Values estimated by a neural network

Calculations on B0.48Y0.26Zr0.26O1.63 glass with ML-r2SCAN+rVV10 (remark: a learned potential made the glass) yield a volumetric mass density of 4.12 g/cc.